According to ML-HSE, the (101) facet of As$_{4}$Ga$_{2}$GeZn in I$\bar{4}$2m, No. 121 (from the bulk band edges) has an ionization potential of 5.08 eV.
According to ML-HSE, the (101) facet of wesselsite (strontium copper tetrasilicate) (from the bulk band edges) has an ionization potential of 7.32 eV.